These calculated values have been blurred a little, so none is exact

Compound & Case & Functional & Result \\
\hline
wurtzite GaN & defect pair of P on the N site and C on the N site & approximate HSE06 hybrid DFT & E$_{b}$ (isolated defects minus complex) for neutral defects 0.36 eV \\
A-La$_{2}$O$_{3}$ & defect pair of the H interstitial and Zr on the La site & approximate HSE06 hybrid DFT & E$_{b}$ (isolated defects minus complex) for Zr$_{La}^{+}$ + H$_{i}^{-}$ ⇌ (Zr$_{La}$-H$_{i}$)$^{0}$ 0.65 eV \\